Estimated by a model fitted to DFT

[estimated HSE06] silicon, complex of selenium replacing a silicon atom and a potassium atom at an interstitial site: pair binding energy for a Fermi level at the conduction band's bottom = 0.56 eV
[surrogate HSE06] In0.5Ga0.5As, with In and Ga in alternate (001) planes (the real alloy is mostly random), Cl on As's site next to Mo on Ga's site: stabilization energy of the pair in Cl_As(+2) + Mo_Ga(0) → Cl_As–Mo_Ga(+2) = 0.33 eV
[ML-estimated HSE06] 4H-SiC, Be on Si's site next to In on C's site: binding energy, neutral complex from neutral partners = 3.75 eV
[ML-predicted HSE06] wurtzite AlN, 1NN complex of Hf occupying one Al site with Sr substituting for Al: binding energy associated with Hf_Al(+1) + Sr_Al(-1) → Hf_Al–Sr_Al(0) = 0.64 eV